Estimated by a model fitted to DFT

Compound	Method	Remark	Work of separation [J/m²]
film of hexagonal Be (0001) on cubic YRh2 (111)	ML-r²SCAN+rVV10	-	3.12
Pbcn Mo2C(101) on P21/m MoTe2(001)	ML-r²SCAN+rVV10	-	1.92
film of hexagonal WS2 (0001) on tetragonal AgGaTe2 (103)	ML-r²SCAN+rVV10	-	0.22
film of orthorhombic ScAlN2 (110) [wurtzite (10-10)] on tetragonal MnF2 (110)	ML-r²SCAN+rVV10	-	1.64
film of cubic Li2Te (110) on rhombohedral RbNdSe2 (10-14)	ML-r²SCAN+rVV10	-	0.46
film of monoclinic NbSe3 (001) on cubic Ag (110)	ML-r²SCAN+rVV10	-	1.1
film of monoclinic Nb6C5 (11-1) on cubic La2Zr2O7 (110)	ML-r²SCAN+rVV10	this method failed a lab check: work of separation	1.3
film of cubic ScPd3 (110) on cubic TbMg (100)	ML-r²SCAN+rVV10	-	3.8
film of cubic Ag (111) on cubic TiRu (111)	ML-r²SCAN+rVV10	-	2.81
film of rhombohedral Ti5Al2C3 (0001) on hexagonal Nb5N6 (0001)	ML-r²SCAN+rVV10	-	2.16
film of rhombohedral CuRhO2 (01-12) on tetragonal SnO2 (101)	ML-r²SCAN+rVV10	-	1.73
film of tetragonal NbTe4 (100) on orthorhombic V3B4 (001)	ML-r²SCAN+rVV10	-	2.21
film of cubic YIr2 (111) on cubic MgSe (100)	ML-r²SCAN+rVV10	this method failed a lab check: work of separation	1.83
film of tetragonal Zr3Te (110) on cubic GaN (110)	ML-r²SCAN+rVV10	this method failed a lab check: work of separation	3.45
P63/mmc V2AlC(0001) on P63mc CdSe(11-20)	ML-r²SCAN+rVV10	this method failed a lab check: work of separation	2.45
film of cubic Nb3Al2C (100) on cubic Sc3InN (100)	ML-r²SCAN+rVV10	-	3.43